Predictions of a model fitted to DFT (not simulated directly)

With ML-HSE06+SOC, we obtain for the interface of InAlAs (In content 12.5%) with GaAsP (P content 68.75%), (001) orientation, at the in-plane lattice constant of GaAs (remark: this method failed a lab check) a barrier height for holes going from In0.125Al0.875As to GaAs0.3125P0.6875 of -0.25 eV.